## InPSb (Sb fraction 0.3125)/In0.75Ga0.25As0.125P0.875 heterojunction on a (001) InP substrate
ML-HSE06 with spin–orbit coupling results
remark: this method failed a lab check
conduction-band offset (In0.75Ga0.25As0.125P0.875 minus InP0.6875Sb0.3125): 0.06 eV

## InGaAs (In fraction 0.3125)/InAlAs (In fraction 0.3125) heterojunction on a (001) GaSb substrate
ML-HSE06 with spin–orbit coupling results
remark: this method failed a lab check
conduction-band offset (In0.3125Al0.6875As minus In0.3125Ga0.6875As): 0.78 eV

## Si/In0.5Al0.5P0.5Sb0.5 heterojunction on a (001) InAs0.1875P0.8125 substrate
ML-HSE06 with spin–orbit coupling results
remark: this method failed a lab check
conduction-band offset (In0.5Al0.5P0.5Sb0.5 minus Si): 1.02 eV

## In0.3125Al0.5625Ga0.125N/AlGaN (Al fraction 0.25) heterojunction on a (0001) Al0.25Ga0.75N substrate
ML-HSE06 with spin–orbit coupling results
remark: this method failed a lab check
conduction-band offset (Al0.25Ga0.75N minus In0.3125Al0.5625Ga0.125N): 0.63 eV

## InGaAs (In fraction 0.6875)/GaAsSb (Sb fraction 0.125) heterojunction on a (110) GaAs substrate
ML-HSE06 with spin–orbit coupling results
remark: this method failed a lab check
conduction-band offset (GaAs0.875Sb0.125 minus In0.6875Ga0.3125As): 0.42 eV

## MgSTe (Te fraction 0.625)/AlSb heterojunction on a (110) InAs substrate
ML-HSE06 with spin–orbit coupling results
remark: this method failed a lab check
conduction-band offset (AlSb minus MgS0.375Te0.625): 0.08 eV

## AlAs0.1875Sb0.8125/In0.4375Al0.4375Ga0.125As on In0.25Al0.75As(001)
ML-HSE06 with spin–orbit coupling results
remark: this method failed a lab check
conduction-band offset (In0.4375Al0.4375Ga0.125As minus AlAs0.1875Sb0.8125): -0.24 eV

## InGaP (In fraction 0.4375)/Hg0.3125Zn0.625Mg0.0625S heterojunction on a (001) GaAs substrate
ML-HSE06 with spin–orbit coupling results
remark: this method failed a lab check
conduction-band offset (Hg0.3125Zn0.625Mg0.0625S minus In0.4375Ga0.5625P): -0.58 eV

## AlAsP (P fraction 0.5625)/In0.125Ga0.875As0.25P0.75 heterojunction on a (001) GaAs substrate
ML-HSE06 with spin–orbit coupling results
remark: this method failed a lab check
conduction-band offset (In0.125Ga0.875As0.25P0.75 minus AlAs0.4375P0.5625): 0.37 eV

## InAs0.8125P0.1875/GaAs0.25Sb0.75 on In0.375Al0.625As(001)
ML-HSE06 with spin–orbit coupling results
remark: this method failed a lab check
conduction-band offset (GaAs0.25Sb0.75 minus InAs0.8125P0.1875): 0.76 eV

## SiGe (Ge fraction 0.84375)/GaP heterojunction on a (001) Si substrate
ML-HSE06 with spin–orbit coupling results
remark: this method failed a lab check
conduction-band offset (GaP minus Si0.15625Ge0.84375): 0.11 eV

## In0.5Al0.4375Ga0.0625As0.875Sb0.125/AlGaP (Al fraction 0.9375) heterojunction on a (110) Al0.1875Ga0.8125As substrate
ML-HSE06 with spin–orbit coupling results
remark: this method failed a lab check
conduction-band offset (Al0.9375Ga0.0625P minus In0.5Al0.4375Ga0.0625As0.875Sb0.125): 0.00 eV

## ZnSeTe (Te fraction 0.125)/InAlP (In fraction 0.125) heterojunction on a (001) In0.625Al0.375As substrate
ML-HSE06 with spin–orbit coupling results
remark: this method failed a lab check
conduction-band offset (In0.125Al0.875P minus ZnSe0.875Te0.125): -0.12 eV

## Al0.9375Ga0.0625As0.3125Sb0.6875/AlSb on GaSb(001)
ML-HSE06 with spin–orbit coupling results
remark: this method failed a lab check
conduction-band offset (AlSb minus Al0.9375Ga0.0625As0.3125Sb0.6875): 0.21 eV

## Hg0.6875Cd0.0625Mg0.25S0.6875Te0.3125/In0.5Ga0.5As0.5Sb0.5 heterojunction on a (001) ZnTe substrate
ML-HSE06 with spin–orbit coupling results
remark: this method failed a lab check
conduction-band offset (In0.5Ga0.5As0.5Sb0.5 minus Hg0.6875Cd0.0625Mg0.25S0.6875Te0.3125): 0.39 eV

## InGaP (In fraction 0.75)/InAlP (In fraction 0.0625) heterojunction on a (001) In0.3125Al0.6875P substrate
ML-HSE06 with spin–orbit coupling results
remark: this method failed a lab check
conduction-band offset (In0.0625Al0.9375P minus In0.75Ga0.25P): -0.18 eV